Estimates, from a fitted model

# ML-estimated maximum zone-centre phonon frequency [cm⁻¹]; ML-estimated bulk modulus [GPa]
Na₀.₂₄₇₅K₀.₀₈₂₅V₂O₅ is 1100 66
P1̄ As₂O₂₁S₆ is 1400 19.0
Al₂Gd₂MgO₇ is 770 179
C2/c Ho₂Rh₃Si₅ is 440 157
Cl₄Cs₂MoO₂ is 920 11.3
F4̄3m Ti₀.₉Hf₀.₁Fe₁.₃₃Sb is 320 136
CaNa₂O₆Si₂ is 1000 71
Eu3Te4 is 140 42.5
NaO₆Si₂Y is 1100 89
R-3m Cs2KInCl6 is 300 17.2
Dy₂O₆W is 860 158
K₃O₈P is 1000 33.7
Br₃KPd is 240 16.6
NbOP is 600 216
Ca₁.₉₆Yb₀.₀₄Si is 280 40.6
Sb₂S₂.₈Se₀.₂ is 330 28.1